# Learned estimates of DFT results for real and hypothetical materials

* O6 Sc1 Y3 (space group R-3, #148), point defect Er_Y, in the growth that favours it most: ML-r2SCAN with HSE06 band edges (remark: further charges may be stable) formation energy with Fermi level in mid gap 0.1 eV
* O4 S1 Te1 (space group Cc, #9), point defect Sb_Te: an ML model of the study of a defect (r2SCAN, against HSE06's band edges) (remark: further charges may be stable) defect's formation energy in mid-gap, under the growth that favours it 0.3 eV
* ordered Zn0.25Cd0.75S (space group P-43m, #215), point defect V_S, in the growth that favours it most: ML-r2SCAN+rVV10 with HSE06 band edges (remark: further charges may be stable) formation energy with Fermi level in mid gap 1.4 eV
* F1 N1 Si1 (space group Pca21, #29), point defect C_i: an ML model of the study of a defect (r2SCAN+rVV10, against HSE06's band edges, with one trapped carrier's self-interaction removed) (remark: further charges may be stable) defect's formation energy in mid-gap, under the growth that favours it 5.4 eV
* Ga2 Te5 (space group Cc, #9), point defect Ag_i: an ML model of the study of a defect (r2SCAN+rVV10, against HSE06's band edges) (remark: further charges may be stable) defect's formation energy in mid-gap, under the growth that favours it 0.8 eV
* Ge1 Mg2 O4 (space group Pnma, #62), point defect Rh_Ge: an ML model of the study of a defect (r2SCAN, against HSE06's band edges, with one trapped carrier's self-interaction removed) (remark: further charges may be stable) defect's formation energy in mid-gap, under the growth that favours it 2.1 eV
* NiSi64 (space group R-3m), Ti on Si's site: an ML model of the study of a defect (r2SCAN, against HSE06's band edges) (remark: further charges may be stable) defect's formation energy in mid-gap, under the growth that favours it 2.8 eV
* Ba4 O1 Sb2 (space group R-3, #148), point defect Sb_Ba, in the growth that favours it most: ML-r2SCAN with HSE06 band edges (remark: further charges may be stable) formation energy with Fermi level in mid gap 1.8 eV